Compound & Space group & Method & Refractive index \\
\hline
cubic Na2KCoF6 (sodium potassium cobalt fluoride) & Fm-3m & ML-HSE06 & 1.41 \\
triclinic GaRbPo2 & P-1 & ML-r2SCAN & 2.7 \\
monoclinic AlZn2SbO6 & P2/m & ML-HSE06 & 1.9 \\
triclinic FeTa3As6O24 & P1 & ML-HSE06 & 1.8 \\
monoclinic TiMnAs2O8 & C2/c & ML-HSE06 & 1.9 \\
rhombohedral SnMgLa9C2O18 & R-3 & ML-HSE06 & 2.1 \\
Cs2PaF7 & C2/c & ML-HSE06 & 1.55 \\
rhombohedral RbZn2BO3Br2 & R32 & ML-HSE06 & 1.58 \\
tetragonal In3Mn2Si4Br15 & I4/mcm & ML-HSE06 & 2.0 \\
monoclinic SrMg3TiN4 (strontium magnesium titanium nitride) & Cm & ML-r²SCANh, of the electrons alone, at long wavelengths & 2.3 \\
MnAlTlSeS3 & P1 & ML-r2SCAN & 2.4 \\
orthorhombic IrPTe & Pbca & ML-r2SCAN & 4.1 \\
cubic MnCr2Se4 (manganese chromium selenide) & Fd-3m & ML-r²SCAN and HSE06 & 3.0 \\
cubic Nb2Pd2LaLi3O12 & Pn-3 & ML-HSE06, of the electrons alone, at long wavelengths & 2.5 \\
orthorhombic Ge15TiO17 & Pmm2 & ML-r²SCAN and r²SCAN+rVV10 & 2.4 \\
monoclinic SrZnS2 (strontium zinc sulfide) & C2/c & ML-r²SCAN and r²SCAN+rVV10 & 2.2 \\